# Properties predicted by machine learning (not first-principles results)

[an ML model of a dielectric-dependent hybrid+SOC] β-AlGa0.5In0.5O3/β-Al1.25In0.5Ga0.25O3 heterojunction, pseudomorphic on β-AlGaO3(−201) (remark: this method failed a lab check): electron barrier from β-AlIn0.5Ga0.5O3 into β-Al1.25In0.5Ga0.25O3 = 0.35 eV
[ML-GGA-PBEsol] hexagonal titanium beryllium boride (Ti4BeB7) (space group P-6m2): intrinsic resistivity at 300 K = 7.7 uOhm cm